Crystal  Functional  Remark  Energy of formation [eV atom⁻¹]
amorphous Ge29Sb19Si8Te44  ML-r2SCAN+D3  a learned potential made the glass  0.06
glassy Se₀.₅₃Sb₀.₃₁Lu₀.₁₆  ML-r2SCAN+D3  a learned potential made the glass  -0.55
amorphous As70Al25Sr5 oxynitride with 34% N  ML-DFT (r2SCAN)  a learned potential made the glass  -1.67
glassy silicon magnesium strontium oxynitride (Si₀.₇Mg₀.₁₈Sr₀.₁₂O₁.₃₆₆N₀.₂₂₂)  ML-DFT (r2SCAN)  a learned potential made the glass  -2.68
glassy Y₀.₆₇Si₀.₂₅Sc₀.₀₈Ox  ML-DFT (r2SCAN)  a learned potential made the glass  -3.47
glassy Te₀.₅₃Ge₀.₄₁Se₀.₀₆  ML-r2SCAN+D3  a learned potential made the glass  0.04
amorphous Al39As37Mg24 oxide  ML-DFT (r2SCAN)  a learned potential made the glass  -2.65
glassy silicon magnesium oxynitride (Si₀.₇₆Mg₀.₂₄O₁.₂₈N₀.₃₂)  ML-DFT (r2SCAN)  a learned potential made the glass  -2.48
glassy Mg₀.₄₅Al₀.₃₇Sc₀.₁₈Ox  ML-DFT (r2SCAN)  a learned potential made the glass  -3.10
glassy silicon tantalum aluminum oxynitride (Si₀.₅₁Ta₀.₄Al₀.₀₉O₁.₂₆₃N₀.₅₉₄)  ML-DFT (r2SCAN)  a learned potential made the glass  -2.24
glassy SiTiOx (Si:Ti = 67:33)  ML-DFT (r2SCAN)  a learned potential made the glass  -2.94
glassy Sb₀.₅₆Te₀.₂₄As₀.₂  ML-r2SCAN+D3  a learned potential made the glass  0.02
glassy Te₀.₆₉As₀.₂₃Ge₀.₀₈  ML-r2SCAN+D3  a learned potential made the glass  0.11
glassy silicon strontium oxynitride (Si₀.₆₅Sr₀.₃₅O₁.₀₄₂N₀.₄₀₅)  ML-DFT (r2SCAN)  a learned potential made the glass  -2.52
amorphous Si82Y11Sc7 oxynitride with 30% N  ML-DFT (r2SCAN)  a learned potential made the glass  -2.41
amorphous Si92W8 oxide  ML-DFT (r2SCAN)  a learned potential made the glass  -2.85